Estimates, from a fitted model

Columns: ML-estimated band gap energy [eV]; ML-estimated Young's modulus [GPa]; ML-estimated thermal conductivity κ [W/(m K)]
GePb2O4: 3.19 53 1.6
NaRh(IO3)4: 2.16 51 1.3
Cs2CaI4Br2: 2.92 13.4 0.44
NaCeTe0.01P1.99Se6: 1.85 36.7 1.0
Li2SbS3: 2.00 40.8 1.5
SnBrF0.95Cl0.05: 3.41 23.4 0.69
BiTeCl0.5Br0.5: 0.65 28.7 0.62
Ta0.25Se0.75Cl0.81O0.13: 1.64 22.4 0.9
TaAgIr0.03Se1.97O7: 3.41 86 1.6
La4Sn3S6O6: 2.39 105 1.8
Cd1.8Zn0.2SnGeAs4: 0.46 72 3.6
Mn0.7Cd1.3O: 1.14 87 4.3
GdZn3As3: 0.53 95 2.6
Zr2Se5: 1.04 55 3.6
LiIn0.9Al0.1O2: 4.17 143 4.5
Rb3Al3Ge7S20: 3.29 38.8 1.0
Sr2P2SeS4: 2.46 45.4 1.0
GdCo0.8Ni0.2O2.968: 1.53 202 4.0
Gd0.2As0.8Sc3S6: 1.80 79 1.4
Al6.7Ga0.3Te10: 1.87 37.9 1.5
AgGeRhS4: 1.36 75 1.3
I2SeSn2: 1.44 29.4 0.50
CuInSe1.9Te0.1: 0.98 58 3.5
CsSrTbS3: 3.62 65 1.6
Cr2PO5: 2.13 178 5.0
Ga3AgGeS7 [P6_3, no. 173]: 2.90 62 1.0
Mg2As1.32P0.68S5 [P2_1, no. 4]: 2.54 47.5 1.6
CsTaSeO6: 3.95 80 1.7
Nb0.15Ru0.85O2: 0.60 239 8
Ti0.98Hf0.02S2 [P-3m1, no. 164]: 0.77 69 5.6
BeHg2Te3: 0.91 48.6 0.9
Ca3HoH2RhS7: 1.87 64 1.1